Estimated by a model fitted to DFT

Task: estimate the estimated r2SCAN+rVV10 result for a HfTe2 (0001)/TiB2 (0001) junction.
Answer: work of separation 1.98 J/m²